Estimates, from a fitted model

Each compound, then its ML-estimated mean atomic volume [Å³]
Ca2LaNi2NbO8 | 12.04
Ca3GdFeO6 | 13.02
Mg3SiO | 15.21
Hf2CsCoF11 | 15.83
MoZnAsO | 14.19
Eu0.05Ca4.95Cu3 | 28.5
Cs3GaF7 | 20.2
Si4Mg13Te3Br6O24 | 14.53
Ca3As2F12 | 14.26
Ba7Cd6F26 | 16.19
C6Cs3IrN6 | 22.0
MgNa2Cl4 | 23.0
RbAsW2O9 (P212121, orthorhombic) | 14.94
K2Fe3Si3 | 21.5
SrLi3Bi2 | 24.6
Ag2PtI4 | 32.2